ML estimates.

Within ML-DFT (r2SCAN), MgMo6Se8 (No. 148) is found to have a wavelength (dip in reflectance) of 490 nm.

Within ML-DFT (r2SCAN), La3Co13B2 (No. 191) is found to have a rms Fermi velocity of 2.01 ×10⁵ m/s.